Estimates for ideal, clean interfaces

With ML-estimated r2SCAN+rVV10, we obtain for the Pd(001)/β-gallia-type Al2O3(100) interface (remark: this method failed a lab check: a work of adhesion's change between two substrates) a work of separation of 0.8 J/m².
Calculations on Fm-3m ThO2(111) on I-42m Ag2BaGeS4(100) with ML-estimated r2SCAN+rVV10 yield a work of separation of 0.6 J/m².
With ML-estimated r2SCAN+rVV10, we obtain for the Pt(001)/LaGaO3(010) interface (remark: this method failed a lab check: a work of adhesion's change between two substrates) a work of separation of 2.2 J/m².
With ML-estimated r2SCAN+rVV10, we obtain for Cr3C2(001) on a MgAl2O4(110) substrate (remark: this method failed a lab check: work of separation) a work of separation of 1.7 J/m².
With ML-estimated r2SCAN+rVV10, we obtain for rhombohedral InSe(0001) on a CuCrO2(1-102) substrate a work of separation of 0.4 J/m².
Calculations on CoSi2(111) on a Ga2Te5(101) substrate with ML-estimated r2SCAN+rVV10 (remark: this method failed a lab check: work of separation) yield a work of separation of 1.1 J/m².